Estimates, from a fitted model

Columns: ML-estimated bandgap [electron volts]; ML-estimated volume per atom [Å³]; ML-estimated temperature of fusion [K]
CsGeI2.97Br0.03 | 1.63, 42.9, 728
AgSb3Ir2O12 | 1.53, 11.97, 1440
Cu6P0.96Sb0.04S5Cl | 2.17, 17.36, 1120
CsSn0.07Ge0.93Br3 (R3m, rhombohedral) | 2.38, 36.2, 699
Ce3Mo0.97S0.03O7 | 2.02, 14.48, 2090
CdNdKSe3 | 2.44, 29.4, 1322
ZnY2Se4 | 1.81, 26.5, 1676
LuYbCu2O6 | 1.54, 11.79, 1708
Br2S2O | 2.52, 25.8, 363
K2Ba2Si2O7 | 5.88, 16.52, 1491
Ag2SiTe2.2Se0.8 (Cc, monoclinic) | 0.98, 27.6, 879
Ga5SiPb4S12 | 2.43, 23.4, 1116
SnSe3AsF6 | 2.47, 19.64, 530
PbMo3CoV2O13 | 1.39, 13.34, 1354
Te0.92W0.08O2 | 3.41, 14.59, 994
Na0.04K1.96Nd2Ti3O10 | 3.38, 12.99, 1830
CsInSnO4 | 3.35, 17.11, 1559
In0.95Ga0.05SnAsSe | 0.58, 27.3, 949
FeSb2S | 0.33, 20.4, 1109
CaSbNO2 | 2.77, 15.56, 1258
Ba2As1.5Bi0.5Se5 | 1.25, 29.8, 1131
Li1.6Na0.4CO3 | 6.77, 10.17, 934
Al0.9In0.1P | 2.46, 21.0, 2036
Ga12SiGe3Se23 | 2.41, 25.1, 1105